Surrogate-model predictions

We ran ML-predicted HSE06 on a nearest-neighbor pair of substitutional W on the Zr sublattice and a Ga_Zr substitution in baddeleyite (ZrO2) (remark: shallow levels aren't counted) and found that its thermodynamic charge transition level (0/-1) from the valence band is 3.77 eV.
When interstitial Li next to Zn substituting for Ge in diamond-cubic Ge (Fd-3m) is calculated with ML-estimated HSE06, the binding energy with the Fermi level at the conduction band's bottom is 0.71 eV.
We ran surrogate HSE06 on an Al atom occupying a Zn site next to a V_Te vacancy in zinc-blende ZnTe and found that its binding energy (attraction positive) for Al_Zn(+1) + v_Te(+2) → Al_Zn–v_Te(+3) is -0.73 eV.
We ran ML-HSE06 on As replacing a Si atom next to a Li_i interstitial in diamond cubic Si (Fd-3m) and found that its neutral binding energy is 0.04 eV.
We ran ML-HSE06 on a N atom at an interstitial site beside B in place of one C atom in 4H-SiC and found that its binding energy (positive if they attract) (B_C(+1) + N_i(+2) → B_C–N_i(+3)) is 3.52 eV.
When K on Hf's site next to W on Hf's site in hafnon, HfSiO4 is calculated with surrogate HSE06 (remark: shallow levels aren't counted), the location of ε(0/-1) above the valence band edge is 1.26 eV.
When a nearest-neighbor pair of Ta substituting for Hf and Cu replacing a Hf atom in monoclinic HfO2 is calculated with ML-HSE06 (remark: shallow levels aren't counted), the transition level above valence band (-1/-2) is 2.88 eV.
When a complex of Sc substituting for Al and substitutional Ti on the Al sublattice in α-Al2O3 (R-3c) is calculated with ML-estimated HSE06 (remark: shallow levels aren't counted), the location of ε(-1/-2) above the valence band edge is 7.97 eV.